Estimates from a network trained on simulations for possibly hypothetical materials (not simulated directly)

crystal  symmetry  method  highest polar longitudinal frequency [cm-1]
BF5  C2/c, no. 15  ML-r2SCAN+rVV10 and r2SCAN  1332